Approximate values from a learned model (not first-principles results)

a-(La$_2$O$_3$)$_{0.282}$(ZrO$_2$)$_{0.436}$(TiO$_2$)$_{0.282}$; ML-r2SCAN with HSE06's shift (remark: a learned potential made the glass; this method failed a lab check); predicted Tauc-plot optical bandgap 4.67 eV
a-(SiO$_2$)$_{0.656}$(SrO)$_{0.286}$(Al$_2$O$_3$)$_{0.058}$; ML-r2SCAN with HSE06's shift (remark: a learned potential made the glass; this method failed a lab check); predicted Tauc-plot optical bandgap 6.38 eV
amorphous Se74B26 oxynitride with 48% N; ML-r2SCAN with HSE06's shift (remark: a learned potential made the glass; this method failed a lab check); predicted Tauc-plot optical bandgap 2.99 eV
a-(Al$_2$O$_3$)$_{0.426}$(SiO$_2$)$_{0.412}$(BaO)$_{0.118}$(Sc$_2$O$_3$)$_{0.044}$; ML-r2SCAN with HSE06's shift (remark: a learned potential made the glass; this method failed a lab check); predicted Tauc-plot optical bandgap 6.22 eV
amorphous Hf54Mg46 oxynitride with 13% N; ML-r2SCAN with HSE06's shift (remark: a learned potential made the glass; this method failed a lab check); predicted Tauc-plot optical bandgap 4.39 eV
a-Ta$_2$O$_5$–GeO$_2$ (78.6 mol% Ta$_2$O$_5$, 21.4 mol% GeO$_2$); ML-r2SCAN with HSE06's shift (remark: a learned potential made the glass; this method failed a lab check); predicted Tauc-plot optical bandgap 4.73 eV
a-Al$_2$O$_3$–SiO$_2$–P$_2$O$_5$–WO$_3$ (68.4 mol% Al$_2$O$_3$, 17.5 mol% SiO$_2$, 7 mol% P$_2$O$_5$, 7 mol% WO$_3$); ML-r2SCAN with HSE06's shift (remark: a learned potential made the glass; this method failed a lab check); predicted Tauc-plot optical bandgap 5.00 eV
a-(ZrO$_2$)$_{0.675}$(La$_2$O$_3$)$_{0.274}$(GeO$_2$)$_{0.051}$; ML-r2SCAN with HSE06's shift (remark: a learned potential made the glass; this method failed a lab check); predicted Tauc-plot optical bandgap 5.21 eV
a-Si$_{35}$Se$_{52}$S$_{13}$ (at.%); ML-r2SCAN with HSE06's shift (remark: a learned potential made the glass; this method failed a lab check); predicted Tauc-plot optical bandgap 2.63 eV
a-(Al$_2$O$_3$)$_{0.473}$(HfO$_2$)$_{0.45}$(La$_2$O$_3$)$_{0.078}$; ML-r2SCAN with HSE06's shift (remark: a learned potential made the glass; this method failed a lab check); predicted Tauc-plot optical bandgap 5.95 eV
a-Ge$_{40}$Sb$_{29}$Te$_{31}$ (at.%); ML-r2SCAN with HSE06's shift (remark: a learned potential made the glass; this method failed a lab check); predicted Tauc-plot optical bandgap 0.28 eV
a-SiO$_2$–HfO$_2$–ZrO$_2$ (63 mol% SiO$_2$, 29 mol% HfO$_2$, 8 mol% ZrO$_2$); ML-r2SCAN with HSE06's shift (remark: a learned potential made the glass; this method failed a lab check); predicted Tauc-plot optical bandgap 5.96 eV
a-Hf$_{10}$As$_8$Sb$_3$Te$_{79}$ (at.%); ML-r2SCAN with HSE06's shift (remark: a learned potential made the glass; this method failed a lab check); predicted Tauc-plot optical bandgap 0.70 eV
a-Si$_{0.77}$Ba$_{0.23}$O$_{0.96}$N$_{0.54}$; ML-r2SCAN with HSE06's shift (remark: a learned potential made the glass; this method failed a lab check); predicted Tauc-plot optical bandgap 4.99 eV
a-(SiO$_2$)$_{0.503}$(CaO)$_{0.354}$(B$_2$O$_3$)$_{0.143}$; ML-r2SCAN with HSE06's shift (remark: a learned potential made the glass; this method failed a lab check); predicted Tauc-plot optical bandgap 6.75 eV
amorphous Si38Ti21N21Ge20 oxide; ML-r2SCAN with HSE06's shift (remark: a learned potential made the glass; this method failed a lab check); predicted Tauc-plot optical bandgap 4.46 eV
amorphous Hf37W35Ni28 oxynitride with 50% N; ML-r2SCAN with HSE06's shift (remark: a learned potential made the glass; this method failed a lab check); predicted Tauc-plot optical bandgap 2.97 eV
a-(HfO$_2$)$_{0.39}$(CaO)$_{0.32}$(ZrO$_2$)$_{0.29}$; ML-r2SCAN with HSE06's shift (remark: a learned potential made the glass; this method failed a lab check); predicted Tauc-plot optical bandgap 5.40 eV
a-In$_{21}$La$_{19}$As$_{19}$Se$_{41}$ (at.%); ML-r2SCAN with HSE06's shift (remark: a learned potential made the glass; this method failed a lab check); predicted Tauc-plot optical bandgap 1.52 eV
a-WO$_3$–La$_2$O$_3$–P$_2$O$_5$ (95.8 mol% WO$_3$, 2.6 mol% La$_2$O$_3$, 1.6 mol% P$_2$O$_5$); ML-r2SCAN with HSE06's shift (remark: a learned potential made the glass; this method failed a lab check); predicted Tauc-plot optical bandgap 4.00 eV
a-Li$_{32}$Ga$_{26}$Se$_{42}$ (at.%); ML-r2SCAN with HSE06's shift (remark: a learned potential made the glass; this method failed a lab check); predicted Tauc-plot optical bandgap 2.31 eV
amorphous As34Ag4Se62; ML-r2SCAN with HSE06's shift (remark: a learned potential made the glass; this method failed a lab check); predicted Tauc-plot optical bandgap 1.39 eV
amorphous Si58B42 oxynitride with 11% N; ML-r2SCAN with HSE06's shift (remark: a learned potential made the glass; this method failed a lab check); predicted Tauc-plot optical bandgap 6.24 eV
a-(Ta$_2$O$_5$)$_{0.527}$(GeO$_2$)$_{0.473}$; ML-r2SCAN with HSE06's shift (remark: a learned potential made the glass; this method failed a lab check); predicted Tauc-plot optical bandgap 4.88 eV
a-GeO$_2$–Nb$_2$O$_5$ (87.6 mol% GeO$_2$, 12.4 mol% Nb$_2$O$_5$); ML-r2SCAN with HSE06's shift (remark: a learned potential made the glass; this method failed a lab check); predicted Tauc-plot optical bandgap 4.88 eV
amorphous Ge21Se67Te12; ML-r2SCAN with HSE06's shift (remark: a learned potential made the glass; this method failed a lab check); predicted Tauc-plot optical bandgap 1.47 eV
a-(HfO$_2$)$_{0.692}$(GeO$_2$)$_{0.209}$(Y$_2$O$_3$)$_{0.099}$; ML-r2SCAN with HSE06's shift (remark: a learned potential made the glass; this method failed a lab check); predicted Tauc-plot optical bandgap 5.35 eV
a-SiO$_{0.65}$N$_{0.9}$; ML-r2SCAN with HSE06's shift (remark: a learned potential made the glass; this method failed a lab check); predicted Tauc-plot optical bandgap 4.98 eV
amorphous Si14Te18Sb6Se62; ML-r2SCAN with HSE06's shift (remark: a learned potential made the glass; this method failed a lab check); predicted Tauc-plot optical bandgap 1.23 eV
a-Ge$_5$Te$_{18}$Se$_{77}$ (at.%); ML-r2SCAN with HSE06's shift (remark: a learned potential made the glass; this method failed a lab check); predicted Tauc-plot optical bandgap 1.10 eV
a-Si$_{0.81}$Hf$_{0.19}$O$_{1.33}$N$_{0.44}$; ML-r2SCAN with HSE06's shift (remark: a learned potential made the glass; this method failed a lab check); predicted Tauc-plot optical bandgap 4.73 eV
a-(Ta$_2$O$_5$)$_{0.515}$(ZrO$_2$)$_{0.364}$(WO$_3$)$_{0.121}$; ML-r2SCAN with HSE06's shift (remark: a learned potential made the glass; this method failed a lab check); predicted Tauc-plot optical bandgap 4.45 eV